- GaP (100) with a TiNi overlayer: ML-r2SCAN with HSE06 band edges (remark: this method failed a lab check) ΦBn 1.0 eV
- Bi2TeSe2 [P1]: ML-HSE06 predicted bandgap 0.9 eV
- PbHf2SiO8 (100) surface [I-42m], from the bulk band edges: ML-r2SCAN ionization potential 7.7 eV
- ScIn2N3 [I4/mmm]: ML-r2SCANh ε(0) 39
- Ca6Ag2Sn7 (40-1) surface [C2/m]: ML-r2SCAN WF 3.5 eV
- Ir(001) on CaTiO3(001) (orthorhombic perovskite structure): ML-r2SCAN+rVV10 with HSE06 band edges ΦBn 0.6 eV
- PrSbO4 [P21/c], Sn on Sb's site: ML-r2SCAN with HSE06 band edges (remark: further charges may be stable; 4f levels left out) (0/+1) defect level above the top of the valence band 0.7 eV
- Ag24GaSi7O32 [R3]: ML-r2SCAN predicted bandgap 0.0 eV
- YRhZnGe2 [I-4m2]: ML-r2SCAN formation energy per atom -0.7 eV atom⁻¹
- YScPt6 [P4/mmm]: ML-r2SCAN shear modulus μ 84 GPa
- La (lanthanum) [P6_3/mmc], dilute limit of Ca doping: ML-r2SCAN enthalpy of dissolution of the solute from its elemental form 0.2 eV
- junction between KNbO3 and K0.5Na0.5Ta0.25Nb0.75O3, pseudomorphic on BiScO3(001): an ML model of a dielectric-dependent hybrid + spin-orbit coupling (remark: this method failed a lab check) valence band offset (KNbO3 relative to K0.5Na0.5Ta0.25Nb0.75O3) 0.1 eV
- Sc2Cu3Au [P4mm]: ML-r2SCAN unscreened plasma frequency 4.1 eV
- junction between AlSb0.375As0.625 and Ga0.4375In0.5625P, pseudomorphic on AlAs0.625Sb0.375(001): ML-HSE06 + spin-orbit coupling (remark: this method failed a lab check) conduction band offset (In0.5625Ga0.4375P relative to AlAs0.625Sb0.375) -0.3 eV
- In2PtO5 (110) surface [Cmcm]: ML-r2SCAN surface energy per unit area 1.0 J/m²
- Cs5KTi2O7 [Pc]: ML-r2SCAN hole mass 14 m₀